{"formula": "Na1 Np3 O12 Rb4", "sg": "Im3̄m, cubic", "xc": "ML-HSE06", "high-frequency relative permittivity": 3.85}
{"formula": "Li2 Mg1 O4 Ti1", "sg": "C2, monoclinic", "xc": "ML-r²SCAN", "high-frequency relative permittivity": 4.12}
{"formula": "Be18 Co3 Cr1 O24", "sg": "P3̄1m, trigonal", "xc": "ML-HSE06, on the structure from r²SCAN+U", "high-frequency relative permittivity": 3.30}
{"formula": "Ba6 Hf2 O12 Ti1", "sg": "C2/m, monoclinic", "xc": "ML-r²SCAN", "r2SCAN electronic dielectric constant": 4.31}